Machine-learning estimates, not calculations

1. cubic TiN (100)/cubic BaNbO3 (111) junction: ML-estimated r2SCAN+rVV10 separation work 1.98 J/m^2
2. tetragonal TaNi2 (112)/tetragonal FePt (001) junction: ML-estimated r2SCAN+rVV10 separation work 5.06 J/m^2
3. tetragonal SrMoO4 (001)/rhombohedral La4Ti3O12 (10-14) junction: ML-estimated r2SCAN+rVV10 separation work 1.07 J/m^2
4. W (111) (Im-3m)/hexagonal Dy (10-10) junction: ML-estimated r2SCAN+rVV10 separation work 3.65 J/m^2
5. cubic Ge (110)/orthorhombic ZrGeTe4 (010) junction: ML-estimated r2SCAN+rVV10 separation work 0.64 J/m^2
6. Pt3Sn (111) in contact with VN (110): ML-estimated r2SCAN+rVV10 (remark: this method has passed no lab check, and failed one on pairs that react) ideal work of separation (W_sep) 2.8 J/m^2
7. tetragonal ZrGeO4 (001)/cubic SrTe (100) junction: ML-estimated r2SCAN+rVV10 separation work 0.7 J/m^2
8. cubic Yb (110)/cubic HfIr3 (111) junction: ML-estimated r2SCAN+rVV10 separation work 2.73 J/m^2
9. tetragonal Pt3Ge (101)/cubic InSb (111)A junction: ML-estimated r2SCAN+rVV10 (remark: this method failed a lab check: work of separation) separation work 1.74 J/m^2
10. hexagonal Co (10-10)/cubic Ir (100) junction: ML-estimated r2SCAN+rVV10 separation work 4.73 J/m^2
11. Pm-3m NdCd(100) on P-3m1 Ni2In3(10-10): ML-estimated r2SCAN+rVV10 separation work 2.84 J/m^2
12. rhombohedral LaCuO3 (11-20)/cubic HfW2 (100) junction: ML-estimated r2SCAN+rVV10 separation work 5.13 J/m^2